Values estimated by a neural network for known or invented materials (not calculations):

| Formula | Space group | Method | Remark | Result |
|---|---|---|---|---|
| monoclinic Ba1 F4 Mo1 O2 | P2/c | ML-HSE06 hybrid DFT | - | estimated band gap 5.1 eV |
| amorphous Ge10Sb21Si10Te54Se5 | - | ML-r2SCAN+D3 | a learned potential made the glass | estimated gap without tail states 1.1 eV |